{"formula": "triclinic Rb4GeO4", "sg": "P-1", "xc": "ML-r2SCAN", "clamped-ion dielectric permittivity ε(∞)": 2.7}
{"formula": "a-Al2O3 with a Zr3Mg overlayer", "xc": "ML-r2SCAN", "remark": "a learned potential made the glass", "work per unit area to separate the interface without relaxation [J/m2]": 2.4}
{"formula": "CsMn3O6", "sg": "C2/m", "xc": "ML-r2SCAN+U", "estimated bandgap [eV]": 1.1}
{"formula": "triclinic C17H14O6", "sg": "P-1", "case": "N_O defect", "xc": "ML-r2SCAN with HSE06 band edges", "remark": "further charges may be stable", "(0/1−) thermodynamic transition level above the valence band edge [eV]": 2.3}
{"formula": "Ca2MnVNi8", "sg": "Pmmm", "case": "(103) surface", "xc": "ML-r2SCAN", "γ_surf [J/m2]": 1.7}
{"formula": "P-6m2 MoP(10-11) on Fm-3m LaP(100)", "xc": "ML-r2SCAN+rVV10", "remark": "this method failed a lab check", "separation work [J/m2]": 2.2}
{"formula": "hexagonal Sr3C3Te", "sg": "P-6m2", "case": "H_i defect", "xc": "an ML model of the study of a defect (r2SCAN, against HSE06's band edges)", "remark": "further charges may be stable", "mid-gap defect formation energy in the most favourable chemical-potential limit [eV]": 0.6}
{"formula": "a-GeSeS (atomic ratio Ge:Se:S = 25:16:59)", "xc": "an ML model of a learned potential", "mass per unit volume [g/cc]": 2.6}
{"formula": "β-Al1.25In0.5Ga0.25O3/β-Al0.5In0.25Ga1.25O3 on β-Al0.5Ga1.5O3(−201)", "xc": "an ML model of a dielectric-dependent hybrid+SOC", "remark": "this method failed a lab check", "valence band step from β-Al0.5In0.25Ga1.25O3 to β-Al1.25In0.5Ga0.25O3 [eV]": 0.0}
{"formula": "tetragonal GaWY", "sg": "P4/nmm", "xc": "ML-r2SCAN", "modulus of elasticity in shear [GPa]": 60}
{"formula": "orthorhombic HgAg2SiS4", "sg": "Pmn21", "case": "Hg_Ag defect", "xc": "ML-HSE06", "remark": "further charges may be stable", "(1+/0) thermodynamic transition level above the valence band edge [eV]": 1.6}
{"formula": "orthorhombic NiCo3V12", "sg": "Pmmm", "xc": "ML-r2SCAN", "modulus of elasticity in shear [GPa]": 104}
{"formula": "rhombohedral CaY4ReP2AlH24", "sg": "R3m", "xc": "ML-r2SCAN", "clamped-ion dielectric permittivity ε(∞)": 5.0}
{"formula": "amorphous Sb50Te43Se7", "xc": "ML-r2SCAN+D3", "remark": "a learned potential made the glass", "ΔEf [eV per atom]": 0.0}
{"formula": "monoclinic MoInAuS4", "sg": "P21/c", "case": "(100)-oriented surface, from the bulk band edges", "xc": "ML-HSE06", "IP [eV]": 6.0}
{"formula": "rhombohedral sodium dizirconium tris(phosphate)", "sg": "R-3c", "case": "Vac_O defect, in the growth that favours it most", "xc": "ML-r2SCAN with HSE06 band edges", "remark": "further charges may be stable", "midgap formation energy [eV]": 1.4}
{"formula": "monoclinic InPdTi2", "sg": "C2", "case": "(21-1)-oriented surface", "xc": "ML-r2SCAN", "work function Φ [eV]": 4.2}
{"formula": "monoclinic cerium(IV) bromide", "sg": "C2/m", "xc": "ML-r2SCAN+rVV10", "effective mass of electrons [mₑ]": 43}
{"formula": "monoclinic In4MnZnS8", "sg": "Cm", "case": "(010)-oriented surface, from the bulk band edges", "xc": "ML-HSE06", "IP [eV]": 6.3}
{"formula": "leiteite zinc metaarsenite", "case": "Au_Zn defect, in the growth that favours it most", "xc": "ML-r2SCAN+rVV10 with HSE06 band edges", "remark": "further charges may be stable", "midgap formation energy [eV]": 2.0}
{"formula": "rhombohedral ZnGeO3(0001) grown on orthorhombic LaFeO3(100)", "xc": "ML-r2SCAN+rVV10 with HSE06 band edges", "valence band step from LaFeO3 to ZnGeO3 [eV]": -1.1}
{"formula": "monolayer MoSSe (Se side down) in contact with HfSiS", "xc": "ML-r2SCAN+rVV10 with HSE06 band edges", "remark": "this method failed a lab check", "φBn [eV]": 1.2}
{"formula": "tetragonal CeZnN2", "sg": "P4/mmm", "case": "Vac_N (q = 0) defect, N-rich", "xc": "ML-r2SCAN", "formation energy E_f [eV]": 0.5}
{"formula": "monoclinic Zr2SiO6", "sg": "C2", "case": "(101)-oriented surface", "xc": "ML-r2SCAN", "IP [eV]": 7.3}